| Formula | Symmetry | System | Theory | Remark | Transition level above valence band (0/-1) [eV] |
|---|---|---|---|---|---|
| NbSe3 | P-1 | P on Se's site | ML-r2SCAN+rVV10 with HSE06 band edges | further charges may be stable | 0.7 |
| Ca$_2$Sn (dicalcium stannide) | Pnma | vacant Ca site | ML-r2SCAN with HSE06 band edges | further charges may be stable | 0.0 |